formula; theory; remark; n-type SBH [eV]
tetragonal Pt2Si(101) on tetragonal Sr4P2O(101); ML-r2SCAN+rVV10 with HSE06 band edges; this method failed a lab check; 1.00